At the ML-HSE06 + SOC level, the In0.5625Ga0.4375As0.3125P0.6875/In0.9375Al0.0625As0.9375Sb0.0625 heterojunction, pseudomorphic on In0.75Ga0.25As(001) (remark: this method failed a lab check) shows a CBO (In0.9375Al0.0625As0.9375Sb0.0625 − In0.5625Ga0.4375As0.3125P0.6875) of -0.36 eV.
At the ML-HSE06 + SOC level, the SiGe (Ge fraction 0.6875)/Si0.6875Ge0.1875Sn0.125 heterojunction, pseudomorphic on Si(001) (remark: this method failed a lab check) shows a CBO (Si0.6875Ge0.1875Sn0.125 − Si0.3125Ge0.6875) of -0.22 eV.
At the ML-HSE06 + SOC level, the InAsSb (Sb fraction 0.125)/GaSb heterojunction, pseudomorphic on In0.5625Ga0.4375As(001) (remark: this method failed a lab check) shows a CBO (GaSb − InAs0.875Sb0.125) of 1.02 eV.
According to ML-HSE06 + SOC, the Hg0.375Zn0.625S0.3125Te0.6875/HgZnTe (Hg fraction 0.5) heterojunction, pseudomorphic on GaSb(110) (remark: this method failed a lab check) has a CBO (Hg0.5Zn0.5Te − Hg0.375Zn0.625S0.3125Te0.6875) of 0.33 eV.
At the ML-HSE06 + SOC level, In0.375Al0.1875Ga0.4375Sb/In0.875Al0.125As on InAs(110) (remark: this method failed a lab check) shows a CBO (In0.875Al0.125As − In0.375Al0.1875Ga0.4375Sb) of -0.90 eV.
According to ML-HSE06 + SOC, AlAs/Zn0.5Cd0.5S on GaAs(001) (remark: this method failed a lab check) has a CBO (Zn0.5Cd0.5S − AlAs) of -0.52 eV.
According to ML-HSE06 + SOC, AlSb/In0.25Al0.4375Ga0.3125As0.3125Sb0.6875 on GaAs0.5625Sb0.4375(110) (remark: this method failed a lab check) has a CBO (In0.25Al0.4375Ga0.3125As0.3125Sb0.6875 − AlSb) of 0.11 eV.
At the ML-HSE06 + SOC level, the Hg0.6875Zn0.25Cd0.0625Te/GaSb heterojunction, pseudomorphic on CdTe(110) (remark: this method failed a lab check) shows a CBO (GaSb − Hg0.6875Zn0.25Cd0.0625Te) of 0.12 eV.
At the ML-HSE06 + SOC level, In0.6875Ga0.3125As/In0.25Al0.75As0.25P0.75 on GaAs(001) (remark: this method failed a lab check) shows a CBO (In0.25Al0.75As0.25P0.75 − In0.6875Ga0.3125As) of 0.56 eV.
At the ML-HSE06 + SOC level, the InAs/In0.1875Al0.5Ga0.3125As0.3125Sb0.6875 heterojunction, pseudomorphic on InAs(001) (remark: this method failed a lab check) shows a CBO (In0.1875Al0.5Ga0.3125As0.3125Sb0.6875 − InAs) of 1.05 eV.
At the ML-HSE06 + SOC level, the In0.0625Ga0.9375As0.0625Sb0.9375/InGaAs (In fraction 0.0625) heterojunction, pseudomorphic on In0.625Ga0.375P(001) (remark: this method failed a lab check) shows a CBO (In0.0625Ga0.9375As − In0.0625Ga0.9375As0.0625Sb0.9375) of -0.34 eV.
At the ML-HSE06 + SOC level, GaSb/InAs0.375P0.625 on InP(001) (remark: this method failed a lab check) shows a CBO (InAs0.375P0.625 − GaSb) of -0.73 eV.
At the ML-HSE06 + SOC level, the Cd0.5Mg0.5S0.9375Te0.0625/Hg0.25Cd0.75S0.125Se0.875 heterojunction, pseudomorphic on InP(001) (remark: this method failed a lab check) shows a CBO (Hg0.25Cd0.75S0.125Se0.875 − Cd0.5Mg0.5S0.9375Te0.0625) of -1.02 eV.
At the ML-HSE06 + SOC level, the InAlAs (In fraction 0.8125)/AlGaSb (Al fraction 0.375) heterojunction, pseudomorphic on GaSb(001) (remark: this method failed a lab check) shows a CBO (Al0.375Ga0.625Sb − In0.8125Al0.1875As) of 1.00 eV.
At the ML-HSE06 + SOC level, the GaAs/AlGaAs (Al fraction 0.375) heterojunction, pseudomorphic on Si0.75Ge0.25(001) (remark: this method failed a lab check) shows a CBO (Al0.375Ga0.625As − GaAs) of 0.14 eV.
At the ML-HSE06 + SOC level, the SiGe (Ge fraction 0.375)/Si0.25Ge0.6875Sn0.0625 heterojunction, pseudomorphic on Si0.625Ge0.375(001) (remark: this method failed a lab check) shows a CBO (Si0.25Ge0.6875Sn0.0625 − Si0.625Ge0.375) of 0.16 eV.
According to ML-HSE06 + SOC, the ZnMgSe (Zn fraction 0.25)/CdSTe (Te fraction 0.25) heterojunction, pseudomorphic on CdSe0.5Te0.5(001) (remark: this method failed a lab check) has a CBO (CdS0.75Te0.25 − Zn0.25Mg0.75Se) of -0.83 eV.
According to ML-HSE06 + SOC, the AlSb/Al0.8125Ga0.1875As0.5625P0.4375 heterojunction, pseudomorphic on MgSe(001) (remark: this method failed a lab check) has a CBO (Al0.8125Ga0.1875As0.5625P0.4375 − AlSb) of -0.39 eV.
According to ML-HSE06 + SOC, the InGaAs (In fraction 0.5625)/ZnTe heterojunction, pseudomorphic on InP(001) (remark: this method failed a lab check) has a CBO (ZnTe − In0.5625Ga0.4375As) of 1.40 eV.
According to ML-HSE06 + SOC, Zn0.3125Cd0.6875Se/In0.3125Al0.6875As0.625Sb0.375 on In0.5Al0.5As(001) (remark: this method failed a lab check) has a CBO (In0.3125Al0.6875As0.625Sb0.375 − Zn0.3125Cd0.6875Se) of 0.91 eV.
According to ML-HSE06 + SOC, the CdS0.0625Se0.3125Te0.625/CdTe heterojunction, pseudomorphic on CdTe(001) (remark: this method failed a lab check) has a CBO (CdTe − CdS0.0625Se0.3125Te0.625) of 0.32 eV.
According to ML-HSE06 + SOC, the In0.5Ga0.5As0.8125P0.1875/MgSTe (Te fraction 0.375) heterojunction, pseudomorphic on GaAs(001) (remark: this method failed a lab check) has a CBO (MgS0.625Te0.375 − In0.5Ga0.5As0.8125P0.1875) of 0.79 eV.
At the ML-HSE06 + SOC level, the InP/In0.1875Al0.8125As0.4375P0.5625 heterojunction, pseudomorphic on GaAs(001) (remark: this method failed a lab check) shows a CBO (In0.1875Al0.8125As0.4375P0.5625 − InP) of 0.22 eV.
According to ML-HSE06 + SOC, the CdS0.3125Se0.625Te0.0625/CdSTe (Te fraction 0.25) heterojunction, pseudomorphic on AlAs0.6875Sb0.3125(110) (remark: this method failed a lab check) has a CBO (CdS0.75Te0.25 − CdS0.3125Se0.625Te0.0625) of 0.09 eV.
At the ML-HSE06 + SOC level, the ZnCdSe (Zn fraction 0.25)/ZnSeTe (Te fraction 0.8125) heterojunction, pseudomorphic on Zn0.25Cd0.75Se(001) (remark: this method failed a lab check) shows a CBO (ZnSe0.1875Te0.8125 − Zn0.25Cd0.75Se) of 1.08 eV.
According to ML-HSE06 + SOC, the GeSn (Sn fraction 0.0625)/SiGe (Ge fraction 0.59375) heterojunction, pseudomorphic on Ge0.9Sn0.1(001) (remark: this method failed a lab check) has a CBO (Si0.40625Ge0.59375 − Ge0.9375Sn0.0625) of -0.15 eV.
According to ML-HSE06 + SOC, In0.5Ga0.5P/In0.875Ga0.125P on InP(001) (remark: this method failed a lab check) has a CBO (In0.875Ga0.125P − In0.5Ga0.5P) of -0.17 eV.
At the ML-HSE06 + SOC level, the InGaAs (In fraction 0.0625)/In0.3125Al0.6875As0.5P0.5 heterojunction, pseudomorphic on GaAs(001) (remark: this method failed a lab check) shows a CBO (In0.3125Al0.6875As0.5P0.5 − In0.0625Ga0.9375As) of 0.23 eV.
At the ML-HSE06 + SOC level, the InGaAs (In fraction 0.4375)/ZnMgSe (Zn fraction 0.875) heterojunction, pseudomorphic on GaAs(110) (remark: this method failed a lab check) shows a CBO (Zn0.875Mg0.125Se − In0.4375Ga0.5625As) of 0.39 eV.
According to ML-HSE06 + SOC, the Al0.4375Ga0.5625As0.6875P0.3125/GaAsP (P fraction 0.875) heterojunction, pseudomorphic on InAs(001) (remark: this method failed a lab check) has a CBO (GaAs0.125P0.875 − Al0.4375Ga0.5625As0.6875P0.3125) of -0.26 eV.
According to ML-HSE06 + SOC, the InAlP (In fraction 0.8125)/AlAsSb (Sb fraction 0.5) heterojunction, pseudomorphic on In0.25Ga0.75As(001) (remark: this method failed a lab check) has a CBO (AlAs0.5Sb0.5 − In0.8125Al0.1875P) of 0.18 eV.
According to ML-HSE06 + SOC, the AlAsSb (Sb fraction 0.5)/In0.875Ga0.125As0.625P0.375 heterojunction, pseudomorphic on InP(001) (remark: this method failed a lab check) has a CBO (In0.875Ga0.125As0.625P0.375 − AlAs0.5Sb0.5) of -0.87 eV.